amorphous Fe39Co26Zr31Ga4 by ML-r2SCAN (remark: a learned potential made the glass; the modulus is about 15% above a fully relaxed glass's) -> Young's modulus 110 GPa
amorphous As$_{0.57}$Te$_{0.4}$Se$_{0.03}$ by ML-r²SCAN+rVV10 (remark: a learned potential made the glass) -> Young's modulus 20.8 GPa